Surrogate-model predictions

Q: What does ML-r2SCAN+rVV10 give for a P63/mmc Er (10-10)/P4/mmm FePt (101) junction?
A: The separation work is 3.7 J/m².

Task: estimate the ML-r2SCAN+rVV10 result for the Ti-terminated CaTiO3 (010) (orthorhombic perovskite structure)–Na (110) interface (remark: this method failed a lab check: a work of adhesion's change between two substrates).
Answer: ideal work of separation (W_sep) 1.16 J/m²

Q: What does ML-r2SCAN+rVV10 give for a Fd-3m LuRh2 (100)/P4/mmm Ba2Nb5O9 (001) junction?
A: The separation work is 2.12 J/m².

Q: What does ML-r2SCAN+rVV10 give for the Ta-terminated TaN (0001) (tungsten carbide structure)–CoAl (110) interface (remark: this method has passed no lab check, and failed one on pairs that react)?
A: The ideal work of separation (W_sep) is 5.15 J/m².

Q: What does ML-r2SCAN+rVV10 give for P4/mmm Ba2Nb5O9(001) on Fm-3m Al(110)?
A: The separation work is 1.14 J/m².

Task: estimate the ML-r2SCAN+rVV10 result for a Pm-3m SmRh (110)/F-43m BN (100) junction (remark: this method failed a lab check: work of separation).
Answer: separation work 2.92 J/m²

Q: What does ML-r2SCAN+rVV10 give for an I4/mmm NbGa3 (001)/I4/mmm TiAl3 (101) junction?
A: The separation work is 3.09 J/m².

Task: estimate the ML-r2SCAN+rVV10 result for a Pnma SrRuO3 (010)/Pm-3m Sr3SnO (100) junction.
Answer: separation work 3.04 J/m²

Task: estimate the ML-r2SCAN+rVV10 result for an I4/mcm Fe2B (101)/Fm-3m VH2 (110) junction.
Answer: separation work 3.49 J/m²

Task: estimate the ML-r2SCAN+rVV10 result for a Cmcm YGe (010)/R-3m RbNdSe2 (10-11) junction (remark: this method failed a lab check: work of separation).
Answer: separation work 0.76 J/m²

Task: estimate the ML-r2SCAN+rVV10 result for a Fm-3m Pd (100)/R-3m PtCoO2 (01-12) junction.
Answer: separation work 2.46 J/m²

Task: estimate the ML-r2SCAN+rVV10 result for Fm-3m AgBr(100) on R-3m Ba3P2O8(0001).
Answer: separation work 0.43 J/m²

Q: What does ML-r2SCAN+rVV10 give for P63/mmc Ti(0001) on Fm-3m Na2S(111) (remark: this method failed a lab check: work of separation)?
A: The separation work is 0.78 J/m².

Q: What does ML-r2SCAN+rVV10 give for P6/mmm ZrB2(10-11) on Pm-3m Cu3Au(111)?
A: The separation work is 3.21 J/m².

Task: estimate the ML-r2SCAN+rVV10 result for an I-4 BAsO4 (100)/P212121 Ag2GeO3 (001) junction.
Answer: separation work 1.61 J/m²

Task: estimate the ML-r2SCAN+rVV10 result for a Pm-3m PdCu3 (100)/I4/mmm Pa (101) junction.
Answer: separation work 3.96 J/m²

Task: estimate the ML-r2SCAN+rVV10 result for I-43m Pd16S7(110) on Pnma Ni2Si(100).
Answer: separation work 3.48 J/m²

Task: estimate the ML-r2SCAN+rVV10 result for a P6/mmm TaB2 (10-11)/F-43m BN (110) junction (remark: this method failed a lab check: work of separation).
Answer: separation work 1.16 J/m²

Task: estimate the ML-r2SCAN+rVV10 result for P-43m Cu3NbS4(110) on Pa-3 SrN2O6(110).
Answer: separation work 0.7 J/m²

Q: What does ML-r2SCAN+rVV10 give for a Fd-3m NdMg2 (110)/Pm-3m CsBr (110) junction (remark: this method failed a lab check: work of separation)?
A: The separation work is 0.48 J/m².

Q: What does ML-r2SCAN+rVV10 give for a Pm-3n Mo3Si (100)/P63/mmc Ti (0001) junction?
A: The separation work is 5.04 J/m².

Q: What does ML-r2SCAN+rVV10 give for a Fm-3m Th (110)/Pm-3m Ca3BiN (110) junction (remark: this method failed a lab check: work of separation)?
A: The separation work is 1.11 J/m².

Q: What does ML-r2SCAN+rVV10 give for a R-3m HgIn (11-20)/I4/mcm SrS2 (001) junction (remark: this method failed a lab check: work of separation)?
A: The separation work is 0.89 J/m².

Task: estimate the ML-r2SCAN+rVV10 result for the C (110) (diamond structure)–Ir (111) interface (remark: this method failed its lab check).
Answer: ideal work of separation (W_sep) 4.67 J/m²

Q: What does ML-r2SCAN+rVV10 give for a Pnma GeSe (100)/Pmmm KAuO2 (001) junction?
A: The separation work is 0.27 J/m².

Q: What does ML-r2SCAN+rVV10 give for a P4/mcc NbTe4 (110)/Fm-3m Ag (110) junction?
A: The separation work is 1.03 J/m².

Q: What does ML-r2SCAN+rVV10 give for a P4/nmm ZrS (001)/P6/mmm YCu5 (10-10) junction?
A: The separation work is 1.46 J/m².

Q: What does ML-r2SCAN+rVV10 give for a P6/mmm NbAu2 (11-20)/P-421m BaS3 (101) junction (remark: this method failed a lab check: work of separation)?
A: The separation work is 1.96 J/m².

Task: estimate the ML-r2SCAN+rVV10 result for I4/mmm TiGa3(101) on Cmcm Hf3AlN(001).
Answer: separation work 2.93 J/m²

Task: estimate the ML-r2SCAN+rVV10 result for a Pbcn Rh2O3 (001)/Fd-3m Gd2Ti2O7 (110) junction.
Answer: separation work 1.51 J/m²

Q: What does ML-r2SCAN+rVV10 give for P63/mmc PdTe(10-10) on R-3 ZnGeO3(0001) (remark: this method failed a lab check: work of separation)?
A: The separation work is 0.44 J/m².

Task: estimate the ML-r2SCAN+rVV10 result for a Fm-3m ScAs (100)/I4/mmm Sr2ZnN2 (110) junction (remark: this method failed a lab check: work of separation).
Answer: separation work 1.05 J/m²